These calculated values have been blurred a little, so none is exact

4H-SiC, chlorine in place of one carbon atom next to phosphorus in place of one carbon atom / approximate HSE06 / +2/+1 ionization level above the VBM 2.67 eV
polar orthorhombic HfO2, N_O-Sr_Hf complex / approximate HSE06 / +1/0 level relative to the VBM 2.21 eV
beta-Ga2O3 [C2/m], substitutional C on the O sublattice next to Mg replacing a Ga atom / approximate HSE06 (remark: C_O–Mg_Ga(+5) has rearranged away from the named sites; C_O–Mg_Ga(+5) may not be converged; the host may rearrange around C_O–Mg_Ga(+3); the host may rearrange around C_O–Mg_Ga(+5)) / (+5/+3) level measured from the valence band maximum 2.06 eV
HfZrO4 [Pc], C substituting for O and a single Y atom replacing Zr side by side, an ordered alloy / approximate HSE06 / E(-2/-3) − E_VBM 3.48 eV